Learned estimates of DFT results for known or invented materials (not calculations).

KBr(001)–V(110) interface by ML-r2SCAN+rVV10 with HSE06 band edges => electron injection barrier 1.10 eV
Ca-terminated CaZrO3(010)–Ce(001) interface by ML-r2SCAN+rVV10 with HSE06 band edges => electron injection barrier 0.82 eV
MgGa2O4(001)–Bi(0001) interface by ML-r2SCAN+rVV10 with HSE06 band edges => electron injection barrier 1.64 eV
Sc2O3(110)–Ce(001) interface by ML-r2SCAN+rVV10 with HSE06 band edges => electron injection barrier 1.16 eV